Approximate values from a learned model for possibly hypothetical materials (not first-principles results)

With ML-hybrid DFT (HSE06), we obtain for LiCaAl3N4 [P-1] an estimated electronic band gap of 4.47 eV. With ML-hybrid DFT (HSE06), we obtain for Ta2TeGa2 [P2_1/m, monoclinic] an estimated electronic band gap of 0.00 eV. With ML-hybrid DFT (HSE06), we obtain for Mo2B2O9 [P2_1/c, monoclinic] an estimated electronic band gap of 3.77 eV. With ML-hybrid DFT (HSE06), we obtain for CdZn3(CN2)4 [C222, orthorhombic] an estimated electronic band gap of 4.00 eV. Calculations on RaNiCl4 [I4_1/amd, tetragonal] with ML-hybrid DFT (HSE06) yield an estimated electronic band gap of 4.19 eV. Calculations on K2ZrU3O12 [Pca21] with ML-hybrid DFT (HSE06) yield an estimated electronic band gap of 3.71 eV. With ML-hybrid DFT (HSE06), we obtain for Y2Zn2Se5 [C222_1, orthorhombic] an estimated electronic band gap of 2.16 eV. With ML-GW (G₀W₀@r²SCAN), we obtain for GaB3O6 [Cmc21] an estimated electronic band gap of 8.08 eV. Calculations on AgNb13O33 [C2/m, monoclinic] with ML-DD-RSH-CAM with spin-orbit coupling yield an estimated electronic band gap of 3.69 eV. Calculations on KNb3S4O16 [P21/m] with ML-hybrid DFT (HSE06) yield an estimated electronic band gap of 2.59 eV. Calculations on LaBO3 (lanthanum borate) [R-3c, rhombohedral] with ML-hybrid DFT (HSE06) yield an estimated electronic band gap of 6.47 eV. With ML-hybrid DFT (HSE06), we obtain for CdBr2 (cadmium(II) bromide) [Pa-3, cubic] an estimated electronic band gap of 3.17 eV. With ML-hybrid DFT (HSE06), we obtain for KRb3W2N10O2 [P1, triclinic] an estimated electronic band gap of 2.87 eV. With ML-hybrid DFT (HSE06), we obtain for Ca4AsI5 [C2/m, monoclinic] an estimated electronic band gap of 2.75 eV. Calculations on Ca6Bi2PTe [P2_1/c, monoclinic] with ML-hybrid DFT (HSE06) yield an estimated electronic band gap of 0.04 eV. With ML-hybrid DFT (HSE06), we obtain for La4Cr5ReO24 [P1, triclinic] an estimated electronic band gap of 1.76 eV. With ML-hybrid DFT (HSE06), we obtain for Mg3Cu3Ga8 [P2/c, monoclinic] an estimated electronic band gap of 0.00 eV. With ML-hybrid DFT (HSE06), we obtain for CaFeNiSi2 [I-4m2] an estimated electronic band gap of 0.00 eV. Calculations on RbV2AgS3O3 [Pnma, orthorhombic] with ML-hybrid DFT (HSE06) yield an estimated electronic band gap of 1.59 eV. With ML-hybrid DFT (HSE06), we obtain for SrHf(PO4)2 [I4/m] an estimated electronic band gap of 6.71 eV. Calculations on GaAl2Te3 [C2/m, monoclinic] with ML-HSE06+D3 yield an estimated electronic band gap of 1.94 eV. Calculations on LiZnInS2I2 [P-1, triclinic] with ML-hybrid DFT (HSE06) yield an estimated electronic band gap of 3.17 eV. Calculations on AlTl3O6 [C2/m, monoclinic] with ML-hybrid DFT (HSE06) yield an estimated electronic band gap of 1.09 eV. Calculations on Sr3Sn15Ge2Se20 [Pm] with ML-hybrid DFT (HSE06) yield an estimated electronic band gap of 0.90 eV. With an ML model of an optimally tuned hybrid with spin-orbit coupling, we obtain for ScAl4Cl4O5 [P2_1, monoclinic] an estimated electronic band gap of 3.07 eV. Calculations on Sr2PdPH [Ima2, orthorhombic] with ML-hybrid DFT (HSE06) yield an estimated electronic band gap of 0.61 eV. Calculations on CsIrSiS3 [Cmcm, orthorhombic] with ML-hybrid DFT (HSE06) yield an estimated electronic band gap of 1.81 eV. Calculations on LiAgPuSe3 [P2_1/m, monoclinic] with ML-hybrid DFT (HSE06) yield an estimated electronic band gap of 0.52 eV. Calculations on MgSc3Ga3O10 [P2/m] with ML-hybrid DFT (HSE06) yield an estimated electronic band gap of 4.89 eV. With ML-hybrid DFT (HSE06), we obtain for Ti4WC4N [P-62m] an estimated electronic band gap of 0.00 eV. Calculations on Li2LaZrN3 [P2_1/c, monoclinic] with ML-hybrid DFT (HSE06) yield an estimated electronic band gap of 2.32 eV. Calculations on Ca4Sc3Co3B4IrN [P4/nmm, tetragonal] with ML-hybrid DFT (HSE06) yield an estimated electronic band gap of 0.00 eV.